Estimated by a model fitted to DFT

crystal; case; theory; E_bind for neutral pair from neutral constituents (positive means attraction) [eV]
m-HfO2; pair made of a Si substitutional on Hf and a Na substitutional on Hf; ML-HSE; 1.48